glassy Se-As-S-Sb (18 at.% As, 9 at.% S and 7 at.% Sb, balance Se) was studied in ML-r2SCAN+rVV10 (remark: a learned potential made the glass), where its formation energy equals 0.00 eV/atom. Within an ML model of a learned potential, glassy aluminum silicon oxide (Al₀.₆₃Si₀.₃₇O₁.₆₈₅) is found to have a density of 2.62 g/cm³. La₁₆S₂N₁₀O₉ [C2/m, no. 12] (at 300 K) was studied in ML-r2SCAN+rVV10, where its isotopically pure lattice thermal conductivity equals 3.9 W/(m K). CsInMo₂O₈ [P-3m1, no. 164] was studied in ML-HSE06 hybrid DFT, where its electronic permittivity equals 2.74. Within ML-r2SCAN+U, HfZrMn2Fe2Sn2O12 [I-4] is found to have a shear modulus of 60 GPa. Within an ML model of a dielectric-dependent hybrid + spin-orbit coupling, a β-Al₀.₂₅In₀.₂₅Ga₁.₅O₃/β-(Al₀.₇₅Ga₀.₂₅)₂O₃ heterostructure on β-Al₀.₇₅In₀.₅Ga₀.₇₅O₃(−201) (remark: this method failed a lab check) is found to have an electron barrier from the first layer into the second of 0.98 eV. glassy silicon germanium calcium oxide (Si₀.₅₅Ge₀.₃₇Ca₀.₀₈O₁.₉₂) was studied in ML-r2SCAN+rVV10 (remark: a learned potential made the glass), where its Young's modulus equals 58 GPa. Within ML-r2SCAN meta-GGA, BaCa2Ga3Ag6O12 [P-31m] is found to have a phonon-limited resistivity at 300 K of 72 μΩ cm. Within ML-BEEF-vdW, on RPBE's structures, the (11-20) surface of MgIr3B3 [P-31m] is found to have an adsorption energy of CH3 by BEEF-vdW of 0.28 eV. Ta₂VSe₂S₄ [P-3m1, no. 164] was studied in ML-r2SCAN+rVV10 (remark: without LO-TO splitting), where its highest zone-center phonon equals 374 cm⁻¹. the Cr(100)/1L SnSe junction was studied in ML-r2SCAN+rVV10, where its unrelaxed work of separation equals 4.53 J/m². a GaAsSb (Sb fraction 0.5)/AlP heterostructure on In₀.₃₇₅Al₀.₆₂₅As(001) was studied in ML-HSE06 + spin-orbit coupling (remark: this method failed a lab check), where its electron barrier from the first layer into the second equals -0.36 eV. Within ML-r2SCAN and r2SCAN+rVV10, K₁₂LiVS₂Cl₁₂ [Pm-3m, no. 221] is found to have a static dielectric constant of 6.37. Ibam Ti6Ge5(010) on Pmn21 TaIrTe4(001) was studied in ML-r2SCAN+rVV10 (remark: this method failed a lab check), where its work of separation equals 0.91 J/m². CsGa₃SnAs₄ [P3m1, no. 156] was studied in ML-r2SCAN+rVV10, where its bulk modulus equals 49.3 GPa. Mg₄B₆O₁₂S (110) [I-43m, no. 217] (from the bulk band edges) was studied in ML-HSE06 hybrid DFT, where its ionization energy equals 8.36 eV.